Estimates, from a fitted model

Columns: ML-estimated forbidden gap [electron volts]; ML-estimated energy of formation [eV/atom]; ML-estimated Young's modulus [gigapascals]
BaSiP$_{2}$ (I-42d) is 1.92 -0.88 73
ZnHg$_{2.97}$Cd$_{0.03}$S$_{2}$Cl$_{4}$ is 2.58 -0.81 28.2
Ag$_{2}$MgTe$_{2}$ is 1.24 -0.47 39.4
Gd$_{2.88}$Nd$_{0.12}$ReO$_{8}$ is 2.27 -3.13 165
ZrKSN is 2.52 -1.64 130
C4H6O4Tc is 3.30 -0.53 19.6
TeAsS$_{2}$F$_{6}$ is 2.84 -1.57 19.3
In$_{0.98}$Ga$_{0.02}$As is 0.42 -0.29 71
K$_{1.9}$Na$_{0.1}$FeC$_{4}$O$_{4}$ is 2.96 -1.08 40.3
TlBaLaTe$_{2}$Se is 1.72 -1.60 43.6
HV4Rb11O16 is 3.88 -2.29 31.2
GeTeS$_{4}$ is 1.97 -0.20 34.5
Cu$_{2}$NbNaO$_{4}$ (Ama2) is 2.49 -1.83 80
Na2.9Ag0.1CoF6 is 3.01 -2.67 56
CdYAsO is 1.71 -1.93 99
SmKTe$_{2}$ is 2.19 -1.60 43.3